These calculated values have been blurred a little, so none is exact

* Hf0.5Zr0.5O2 in hafnia's polar orthorhombic form, with Hf and Zr in alternate (001) planes, La replacing a Hf atom paired with a Si atom occupying a Hf site: approximate HSE06 (remark: the host may rearrange around La_Hf–Si_Hf(+1); the host may rearrange around La_Hf–Si_Hf(+2)) ε(+2/+1) above the valence band maximum 0.59 eV
* monoclinic HfO2 [P21/c], C in place of one O atom next to a Sn_Hf substitution: approximate HSE06 binding energy (positive if they attract) (C_O(-2) + Sn_Hf(0) → C_O–Sn_Hf(-2)) 0.92 eV
* beta-Ga2O3, substitutional C on the O site immediately neighbouring substitutional C on the O site: approximate HSE06 (remark: C_O–C_O(+4) may not be converged; the host may rearrange around C_O–C_O(+4)) +4/+2 level relative to the VBM 0.92 eV
* bulk 2H-MoS2, vacancy on the S site beside a missing S atom: approximate HSE06 (remark: v_S–v_S(-3) has its parts in two layers; v_S–v_S(-4) has its parts in two layers; v_S–v_S(-4) may not be converged; at or just beyond a band edge in HSE06) (-3/-4) level measured from the valence band maximum 1.4 eV
* diamond cubic Si [Fd-3m], C on Si's site next to interstitial Cr: approximate HSE06 pair binding energy (C_Si(0) + Cr_i(+1) → C_Si–Cr_i(+1)) -0.32 eV
* 4H-SiC [P63mc], N_C substitutional defect paired with the O-on-C substitution at nearest-neighbour distance: approximate HSE06 binding energy for N_C(+1) + O_C(+2) → N_C–O_C(+3) -0.83 eV
* bulk 2H-WS2, substitutional N on the S site in the first coordination shell of the C-on-S substitution: approximate HSE06 E_B (neutral) 0.39 eV
* monoclinic ZrO2, vacancy of O next to a vacancy of Zr: approximate HSE06 (remark: the host may rearrange around v_O–v_Zr(0)) ε(0/-2) referenced to the valence band edge 1.75 eV
* Y3Al5O12 [Ia-3d], N_O–V_O complex with charge -1, garnet: approximate HSE06 (remark: At the highest saddle the closed shell isn't the lowest electronic state) activation energy for migration (along [1 -1 -1]) 3.27 eV
* zircon, ZrSiO4, Al substituting for Si with an empty O lattice site as its nearest neighbour: approximate HSE06 binding energy of the pair in charge state -1 -0.34 eV
* zinc-blende InP, complex of the Sn_In substitutional defect and Se at a site normally held by P at nearest-neighbour separation: approximate HSE06 transition level above valence band (+1/0) 1.01 eV
* wurtzite AlN, zinc atom occupying an aluminum site beside beryllium substituting for aluminum: approximate HSE06 binding energy (Fermi level at the conduction band's bottom) -0.47 eV
* corundum (Al2O3), Ge on Al's site next to interstitial H: approximate HSE06 transition level above valence band (0/-1) 5.54 eV
* InGaZnO4 [P2/m], Sn-on-Ga substitution next to one Sn atom in place of a host In atom, an ordered alloy: approximate HSE06 E_B (neutral) -0.11 eV
* β-Si3N4, P on Si's site next to interstitial H: approximate HSE06 position of the +2/0 level above the VBM 2.02 eV
* cubic Sc2O3 [Ia-3], Mg on Sc's site next to a vacancy of O: approximate HSE06 transition level above valence band (+1/0) 3.92 eV
* zircon-type HfSiO4, complex of B substituting for Si and Y at a Hf site: approximate HSE06 fixed-charge binding energy for B_Si(0) + Y_Hf(-1) → B_Si–Y_Hf(-1) 0.02 eV
* GaAs, B on interstitial sites in charge state -1, zinc-blende: approximate r2SCAN migration enthalpy (in all three dimensions) 0.87 eV
* diamond, phosphorus replacing a carbon atom paired with the carbon vacancy: approximate HSE06 binding energy for all-neutral constituents 8.11 eV
* rhombohedral YOF, +3 state of interstitial B: approximate HSE06 (remark: In r2SCAN a form with the displaced host atom further from the guest, or the host further rearranged, lies up to 0.2 eV below the lowest compact form; In r2SCAN the search met a form with two or more host atoms on other elements' sites, 1.2 eV under the path's top) migration barrier (within the (0 0 1) plane) 1.02 eV
* cubic BN, O_N-Si_B pair: approximate HSE06 thermodynamic charge transition level (+2/0) from the valence band 3.66 eV
* GeO2 [P3121], F migration by the interstitial mechanism, α-quartz, charge +1: approximate r2SCAN migration barrier (along [0 0 1]) 1.04 eV
* In2O3 [Ia-3], vacancy-mediated boron diffusion, bixbyite, on In's site, paired with a vacancy of In, charge -3: approximate HSE06 migration enthalpy (in all three dimensions) 2.19 eV
* diamond-cubic Ge [Fd-3m], S_Ge substitution beside carbon replacing a germanium atom: approximate HSE06 binding energy with the Fermi level at the valence band's top 0.61 eV